1. LaErS3 (Pba2): ML-r2SCAN+rVV10 (remark: without LO-TO splitting) highest zone-center phonon frequency 335 cm⁻¹
2. FrTi2(PO4)3 (R-3c): ML-r²SCAN (remark: without LO-TO splitting) highest zone-center phonon frequency 1205 cm⁻¹
3. Y3AgO6 (P2/m): ML-r2SCANh (remark: without LO-TO splitting) highest zone-center phonon frequency 636 cm⁻¹
4. ordered In0.5Ga0.5S (P63mc): ML-r²SCAN (remark: without LO-TO splitting) highest zone-center phonon frequency 349 cm⁻¹
5. Ni2SnO4 (Fd-3m): ML-PBEsol+U (remark: without LO-TO splitting) highest zone-center phonon frequency 682 cm⁻¹
6. LaTeCl (Pnma): ML-r2SCAN+rVV10 (remark: without LO-TO splitting) highest zone-center phonon frequency 216 cm⁻¹
7. FeVSbO6 (P42nm): ML-r2SCAN+U (remark: without LO-TO splitting) highest zone-center phonon frequency 787 cm⁻¹
8. W4Ni2N (Fd-3m): ML-r²SCAN (remark: without LO-TO splitting) highest zone-center phonon frequency 608 cm⁻¹